## BaLaCa<sub>2</sub>Ni in #123
ML-r²SCAN results
imaginary part of the dielectric function at 633 nm: 13.9

## Y3HfAu2 in Pmc21
ML-r²SCAN results
imaginary part of the dielectric function at 633 nm: 18.2

## Ba<sub>6</sub>Ca<sub>3</sub>Mg in #11
ML-r²SCAN results
imaginary part of the dielectric function at 633 nm: 7.3

## V<sub>2</sub>Cr<sub>3</sub>Co in #166
ML-r²SCAN results
imaginary part of the dielectric function at 633 nm: 37.1

## Sr<sub>6</sub>HfAu in #139
ML-r²SCAN results
imaginary part of the dielectric function at 633 nm: 8.6

## CaCuTe<sub>2</sub>Se<sub>4</sub> in #121
ML-r2SCAN+rVV10 results
imaginary part of the dielectric function at 633 nm: 8.3

## Ta<sub>2</sub>PtS<sub>7</sub> in #12
ML-r2SCAN+rVV10 results
imaginary part of the dielectric function at 633 nm: 6.4

## YIr<sub>2</sub>Ga<sub>3</sub> in #12
ML-r²SCAN results
imaginary part of the dielectric function at 633 nm: 18.9

## Pd<sub>12</sub>Sn<sub>3</sub>Au in #123
ML-r²SCAN results
imaginary part of the dielectric function at 633 nm: 26.8

## Sr<sub>2</sub>AlHg<sub>3</sub>Bi<sub>7</sub>Sb in #139
ML-r2SCAN+rVV10 results
imaginary part of the dielectric function at 633 nm: 22.6

## LaZr<sub>2</sub>Te<sub>4</sub> in #156
ML-r2SCAN+rVV10 results
imaginary part of the dielectric function at 633 nm: 8.2

## Ca<sub>2</sub>CuAg<sub>2</sub>Pd in #12
ML-r²SCAN results
imaginary part of the dielectric function at 633 nm: 11.4

## BaGe<sub>2</sub>PtO<sub>6</sub> in #65
ML-r²SCAN results
imaginary part of the dielectric function at 633 nm: 0.5

## NbOsRe in #67
ML-r²SCAN results
imaginary part of the dielectric function at 633 nm: 32.8

## Ca2RhZn3 in Fmmm
ML-r²SCAN results
imaginary part of the dielectric function at 633 nm: 14.1

## RuRhGaGe in F-43m
ML-r²SCAN results
imaginary part of the dielectric function at 633 nm: 18.1

## Sc<sub>6</sub>AgAl in #123
ML-r²SCAN results
imaginary part of the dielectric function at 633 nm: 13.1

## YNi<sub>6</sub>Ge<sub>4</sub> in #166
ML-r²SCAN results
imaginary part of the dielectric function at 633 nm: 15.9

## Sr<sub>2</sub>Au<sub>4</sub>SnGe<sub>3</sub> in #87
ML-r²SCAN results
imaginary part of the dielectric function at 633 nm: 12.4

## Sc<sub>2</sub>Pd<sub>2</sub>Cu in #127
ML-r²SCAN results
imaginary part of the dielectric function at 633 nm: 12.5

## CaPtCo3 in P21/m
ML-r²SCAN results
imaginary part of the dielectric function at 633 nm: 21.1

## La<sub>6</sub>PtP<sub>2</sub> in #107
ML-r2SCAN+rVV10 results
imaginary part of the dielectric function at 633 nm: 13.2

## Pd<sub>7</sub>CoP<sub>2</sub>Te<sub>2</sub> in #139
ML-r²SCAN results
imaginary part of the dielectric function at 633 nm: 23.1

## ZrTa<sub>2</sub>Ga in #99
ML-r²SCAN results
imaginary part of the dielectric function at 633 nm: 23.9